Surrogate-model predictions

We ran estimated DFT (r2SCAN) on vanadium migration by the interstitial mechanism in SiC (F-43m) (3C, charge +2) and found that its migration barrier is 2.83 eV.